Compound & Theory & Remark & Result \\
\hline
amorphous Si52La35Y13 oxynitride with 20% N & ML-DFT-r2SCAN & a learned potential made the glass & predicted electronic gap counting tail states 3.52 eV \\
amorphous silicon-arsenic-selenium (6 at.% Si, 49 at.% As and 45 at.% Se) & ML-DFT-HSE06 & a learned potential made the glass & predicted energy gap excluding band tails 2.13 eV \\
a-Al-Si-Ta-O (cation ratio Al:Si:Ta = 60:23:17) & ML-DFT-HSE06 & a learned potential made the glass & predicted electronic gap counting tail states 5.12 eV \\
a-Ge$_{23}$Mg$_{14.3}$Al$_{3.7}$O$_{45.4}$N$_{13.6}$ & ML-DFT-HSE06 & a learned potential made the glass & predicted electronic gap counting tail states 3.73 eV \\
a-Si$_{26.1}$La$_{11.2}$O$_{50.2}$N$_{12.5}$ & ML-DFT-r2SCAN & a learned potential made the glass & predicted electronic gap counting tail states 3.54 eV \\
amorphous germanium-silicon-selenium (9 at.% Ge, 13 at.% Si and 78 at.% Se) & ML-DFT-HSE06 & a learned potential made the glass & predicted energy gap excluding band tails 2.49 eV \\
amorphous magnesium-germanium-arsenic-tellurium-selenium (12 at.% Mg, 17 at.% Ge, 20 at.% As, 44 at.% Te and 7 at.% Se) & ML-DFT-HSE06 & a learned potential made the glass & predicted energy gap excluding band tails 1.62 eV \\
a-Ga-La-Ta-O (cation ratio Ga:La:Ta = 65:24:11) & ML-DFT-r2SCAN & a learned potential made the glass & predicted electronic gap counting tail states 3.69 eV \\
amorphous manganese-gallium-sulfur (49 at.% Mn, 17 at.% Ga and 34 at.% S) & ML-DFT-HSE06 & a learned potential made the glass & predicted energy gap excluding band tails 2.94 eV \\
a-(La$_{0.6}$Al$_{0.26}$Ga$_{0.14}$)$_2$O$_3$ & ML-DFT-HSE06 & a learned potential made the glass & predicted electronic gap counting tail states 4.96 eV \\
a-Si-Y-Sr-O (cation ratio Si:Y:Sr = 48:35:17) & ML-DFT-r2SCAN & a learned potential made the glass & predicted electronic gap counting tail states 4.53 eV \\
a-Te-Y-O (cation ratio Te:Y = 73:27) & ML-DFT-HSE06 & a learned potential made the glass & predicted electronic gap counting tail states 3.65 eV \\
amorphous germanium-silicon-tellurium-selenium (32 at.% Ge, 15 at.% Si, 10 at.% Te and 43 at.% Se) & ML-DFT-HSE06 & a learned potential made the glass & predicted energy gap excluding band tails 1.91 eV \\
a-La-Ta-Si-O (cation ratio La:Ta:Si = 45:40:15) & ML-DFT-r2SCAN & a learned potential made the glass & predicted electronic gap counting tail states 4.10 eV \\
amorphous Si63Al34Y3 oxide & ML-DFT-HSE06 & a learned potential made the glass & predicted electronic gap counting tail states 5.86 eV \\
amorphous Ga14As7Se36Te43 & ML-r2SCAN+D3 & a learned potential made the glass & predicted energy gap excluding band tails 1.05 eV \\